Estimates for ideal, clean interfaces

| crystal | functional | remark | work of separation [J/m2] |
|---|---|---|---|
| V(100)/Ag2BaS2(10-11) stack | ML-r2SCAN+rVV10 | this method failed a lab check: work of separation | 2.15 |
| Fm-3m NbN(100) on I-42m Ag2BaGeS4(001) | ML-r2SCAN+rVV10 | this method failed a lab check: work of separation | 0.98 |
| W2C(111)/YZn(100) stack | ML-r2SCAN+rVV10 | - | 3.81 |
| Co(0001) on AlN(11−20) (wurtzite structure) | ML-r2SCAN+rVV10 | this method failed its lab check | 2.25 |
| Y3Ge5(010)/BaMoO3(100) stack | ML-r2SCAN+rVV10 | - | 2.06 |
| Ca(110)/SrTa2O6(001) stack | ML-r2SCAN+rVV10 | this method failed a lab check: work of separation | 1.47 |
| P-3m1 Ti2O(10-10) on Pnma PdGe(011) | ML-r2SCAN+rVV10 | - | 3.38 |
| I41/a SrMoO4(001) on P63/m Si3N4(0001) | ML-r2SCAN+rVV10 | - | 2.15 |
| NiSb2(010)/KZnF3(100) stack | ML-r2SCAN+rVV10 | this method failed a lab check: work of separation | 0.43 |
| Im-3m Nb(110) on P-3m1 SnS2(0001) | ML-r2SCAN+rVV10 | this method failed a lab check: work of separation | 3.5 |
| Mo3Ga(100)/TiSi2(001) [Cmcm] stack | ML-r2SCAN+rVV10 | - | 3.64 |
| BeF2(10-10)/Al4CO4(110) stack | ML-r2SCAN+rVV10 | - | 1.72 |
| P21/m HfS3(001) on I4/mmm KAgO(101) | ML-r2SCAN+rVV10 | - | 0.29 |
| La2GeI2(0001)/MgH2(101) stack | ML-r2SCAN+rVV10 | - | 0.17 |
| YbIn(111)/NbPd3(001) stack | ML-r2SCAN+rVV10 | - | 2.96 |
| hexagonal C(0001)/GaSe(0001) [P6_3/mmc] stack | ML-r2SCAN+rVV10 | this method failed a lab check: work of separation | 0.3 |